Surrogate-model predictions

formula; method; remark; work of separation per unit area [J/m2]
Pm-3m TbMg(100) on Pnnm FeAs2(101); ML-r²SCAN+rVV10; this method failed a lab check: work of separation; 3.15